Task: estimate the ML-DFT (r2SCAN) result for amorphous Si49Al31Ta20 oxide (remark: a learned potential made the glass).
Answer: estimated energy gap including band tails 3.8 eV

Task: estimate the ML-hybrid DFT (HSE06) result for melt-quenched amorphous (Al2O3)0.6(MgO)0.224(SiO2)0.176 (remark: a learned potential made the glass).
Answer: estimated energy gap including band tails 5.2 eV

Q: What does ML-DFT (r2SCAN) give for melt-quenched amorphous (Al2O3)0.639(SiO2)0.361 (remark: a learned potential made the glass)?
A: The estimated energy gap including band tails is 4.3 eV.

Q: What does ML-hybrid DFT (HSE06) give for melt-quenched amorphous (Al2O3)0.61(Y2O3)0.29(Sc2O3)0.1 (remark: a learned potential made the glass)?
A: The estimated energy gap including band tails is 5.3 eV.

Task: estimate the ML-hybrid DFT (HSE06) result for melt-quenched amorphous Si22As30Te41S7 (remark: a learned potential made the glass).
Answer: estimated bandgap without tail states 1.7 eV

Q: What does ML-hybrid DFT (HSE06) give for melt-quenched amorphous (SiO2)0.7(TiO2)0.3 (remark: a learned potential made the glass)?
A: The estimated energy gap including band tails is 4.8 eV.

Task: estimate the ML-hybrid DFT (HSE06) result for amorphous Si67Sr14Zr12La7 oxide (remark: a learned potential made the glass).
Answer: estimated energy gap including band tails 5.5 eV

Task: estimate the ML-DFT (r2SCAN) result for melt-quenched amorphous La0.55Ga0.4Ta0.05O0.775N0.517 (remark: a learned potential made the glass).
Answer: estimated energy gap including band tails 2.6 eV